Neural-network predictions for known or invented materials (not first-principles results):

ML-r2SCAN+rVV10 run on monoclinic AlAsS (No. 12), 300 K finished: lattice thermal diffusivity = 8 mm²/s
ML-r2SCAN+rVV10 run on tetragonal GaCu₂BTe₄ (No. 121), 300 K finished: lattice thermal diffusivity = 8 mm²/s
ML-r2SCAN+rVV10 run on tetragonal GaAlZnOSe₃ (No. 82), 300 K finished: lattice thermal diffusivity = 5 mm²/s
ML-r2SCAN+rVV10 run on cubic Sr₃P₂ (strontium phosphide) (No. 206), 300 K finished: lattice thermal diffusivity = 2.6 mm²/s